The following values are all machine-learning estimates of the named functional's results, rather than calculations or measurements. Some random noise has been added.

The estimated HSE06 data give the defect binding energy (pair and separate parts all uncharged, positive means bound) for an interstitial Mo atom next to an empty O lattice site in fluorite CeO2 as 0.9 eV.
For a system consisting of the first-neighbour pair formed by the Sb_Te substitutional defect and Si substituting for Te in zinc-blende CdTe, the estimated HSE06 binding energy (energy released when two neutral defects form a neutral pair) is 0.0 eV.
With estimated HSE06, the association energy (energy released on pairing, with all species neutral) for a complex of the S interstitial and interstitial Na at nearest-neighbour separation in HfSiO4 (I41/amd) is 4.13 eV.
Estimated HSE06 pair binding strength (energy by which the neutral pair lies below its separate neutral constituents) for monolayer MoSe2 with W at a site normally held by Mo sitting right next to the Se monovacancy: 0.83 eV.
Based on estimated HSE06, the pair binding energy (neutral charge states, negative if unbound) for the Ru interstitial immediately neighbouring Pd occupying one Ga site in zinc-blende GaSb is estimated at 1.09 eV.
Next is Li at a site normally held by Mo and the S_i defect on neighbouring sites in bulk 2H-MoS2, where estimated HSE06 puts the pairing energy (isolated neutral defects minus neutral pair, positive if bound) at 1.48 eV.
Estimated HSE06 neutral-pair binding energy (positive when the pair is more stable than its separate neutral parts) for the Zr_i defect with a substitutional Ga atom as its nearest neighbour in diamond: about 4.6 eV.
Within the estimated HSE06 approximation, the pair binding strength (energy by which the neutral pair lies below its separate neutral constituents) for substitutional Br on the S site and one Mg atom in place of a host Mo atom on neighbouring sites in monolayer MoS2 takes the value about 2.3 eV.
Property: binding energy (drop in energy from two distant neutral defects to one neutral pair); system: a pair of adjacent defects in monolayer WSe2 comprising a single H atom replacing Se and substitutional Sb on the Se site; estimated HSE06 value: 1.15 eV.
The entry for a single Te atom replacing O directly beside Si substituting for O in monoclinic ZrO2 records the estimated HSE06 association energy (energy released on pairing, with all species neutral) as 0.5 eV.
The short answer is that the estimated HSE06 defect-pair binding energy for substitutional Bi on the S site adjacent to an added Cl atom on top of the layer in monolayer MoS2 (remark: all defects neutral) is 0.9 eV.
What does estimated HSE06 give for the binding energy (drop in energy from two distant neutral defects to one neutral pair) of a pair of adjacent defects in zircon, ZrSiO4 comprising Ca on the Zr sublattice and the Ge_Zr substitutional defect? about 0.6 eV.
In estimated HSE06, the pair binding strength (energy by which the neutral pair lies below its separate neutral constituents) associated with C with a substitutional W atom sitting right next to H on a host lattice site is 7.2 eV.
For the neutral-state binding energy of a vacant Zn site and Ni at an interstitial site on neighbouring sites in wurtzite ZnO, estimated HSE06 yields 5.2 eV.
The short answer is that the estimated HSE06 association energy (energy released on pairing, with all species neutral) for a single Zr interstitial directly beside one Cl atom in an interstitial position in wurtzite AlN is 4.8 eV.
Density functional theory with estimated HSE06 puts the pair stabilization energy (energy saved by combining two neutral defects into a neutral complex) for Cu on the W sublattice with a single Hf adatom as its nearest neighbour in monolayer WSe2 at 4.8 eV.
Estimated HSE06 predicts the pair binding strength (energy by which the neutral pair lies below its separate neutral constituents) for a complex of interstitial Ni and interstitial Al at nearest-neighbour separation in quartz-type GeO2 to be 0.9 eV.
